Machine-learning estimates, not calculations

At the ML-estimated HSE06 level, the Sb_C-V_C pair in 4H-SiC [P63mc] shows a fixed-charge binding energy for Sb_C(+1) + v_C(-1) → Sb_C–v_C(0) of 2.44 eV.

According to ML-predicted HSE06, a silicon atom occupying a hafnium site next to an extra, interstitial carbon atom in monoclinic HfO2 has a binding energy for Si_Hf(0) + C_i(+2) → Si_Hf–C_i(+2) of 2.89 eV.

According to ML-predicted HSE06, one In atom in place of a host Al atom and La at a site normally held by Al side by side in α-Al2O3 has a fixed-charge binding energy for In_Al(0) + La_Al(0) → In_Al–La_Al(0) of 0.12 eV.

At the ML-estimated HSE06 level, F on O's site next to Zr on Zn's site in crystalline InGaZnO4, with Ga and Zn ordered in rows shows a binding energy (positive if they attract) (between neutral defects) of -0.66 eV.

According to ML-predicted HSE06, an extra Cr atom between lattice sites as a nearest neighbour of a single Y atom replacing Si in alpha-quartz SiO2 [P3221] has a binding energy evaluated at mid-gap of 1.7 eV.

According to ML-estimated HSE06, a complex of N in place of one Si atom and a Si interstitial in diamond cubic Si [Fd-3m] (remark: shallow levels aren't counted) has a location of ε(+1/-1) above the valence band edge of 0.66 eV.

According to ML-predicted HSE06, one La atom in place of a host Si atom and one Ga atom in place of a host N atom side by side in β-Si3N4 (remark: shallow levels aren't counted) has an energy of the -1/-2 transition above the valence band top of 4.76 eV.

According to ML-predicted HSE06, the Sr_Al-H_i pair in wurtzite AlN [P63mc] has an energy gain upon Sr_Al(-1) + H_i(+1) → Sr_Al–H_i(0) of 1.68 eV.